Approximate values: calculated results with some random noise added.

With exchange and correlation described by approximate r2SCAN+rVV10 with HSE06 band edges, the conduction offset (film less substrate) for BaNiO3(10-10)/Sr3P2O8(0001) is -4.35 eV.
The entry for the In0.25Ga0.75As/GaAs(001) heterojunction with an interfacial F interstitial (impurity sheet density 1.56×10¹⁴ cm⁻²) records the approximate r2SCAN energy relative to the main interface site (as an interstitial, in the interior of GaAs) as about 0.24 eV.
Within approximate HSE06, the transition level above valence band (0/-1) for Be on Si's site next to Sc on Si's site in 4H-SiC (P63mc) (remark: Be_Si–Sc_Si can rearrange into a lower defect) comes to 0.47 eV.
The shift of the electron barrier that approximate r2SCAN (Ansatz, unrelaxed) assigns to sample 2 of the contact of amorphous Co0.50Si0.50 on silicon with Si replaced by Ga at plane 3, site 3 (4 Si neighbours) is 0.2 eV.
Based on approximate HSE06, the binding energy (positive if they attract) (between neutral defects) for Ti on Mg's site next to a vacancy of Mg in MgO (Fm-3m) is estimated at 8.22 eV.
[approximate HSE06] The binding energy (positive if they attract) (between neutral defects) for a pair made of Zr substituting for Sc and an O vacancy defect in cubic Sc2O3 (#206) is about 0.0 eV.
Method: approximate r2SCAN; property: migration barrier (in all three dimensions); structure: vacancy-mediated Mo diffusion on the Au sublattice in Au (#225, fcc); value: 0.9 eV.
Estimated migration barrier (within the (0 0 1) plane) for Zn migration by the vacancy mechanism in GaN (P63mc, wurtzite, on Ga's site, paired with a vacancy of Ga, charge -4) (remark: The guest and the vacancy have formal charges of one sign, so they may repel, and be kept together only by the definition) (approximate HSE06): about 2.3 eV.
When a C-vacancy complex in Ge-I is treated with approximate HSE06, the binding energy (positive if they attract) (Fermi level at the valence band's top) is 0.44 eV.
Approximate HSE06 puts the migration barrier (along [0 1 0]) for Sn diffusing interstitially in Ga2O3 (#12, β-phase, q=+2) at 1.25 eV.
Approximate r2SCAN+rVV10 with HSE06 band edges valence offset (film less substrate) for HfSe3(001)/SrNb2O6(010): 1.72 eV.
Note that the approximate r2SCAN migration barrier (in all three dimensions) for vacancy-mediated P diffusion on the N sublattice in BN (#216, zinc-blende, q=+1) is about 7.3 eV.
At the approximate HSE06 level, the segregation energy (from the interior of GaAs) for Be in place of Al or Ga at the interface of Al0.5Ga0.5As on GaAs(001) (1.56×10¹⁴ per cm²) is 0.0 eV.
If you need the electron barrier from the lower sheet into the upper for BN on MoS2, approximate r2SCAN+rVV10 with HSE06 band edges gives 2.81 eV.
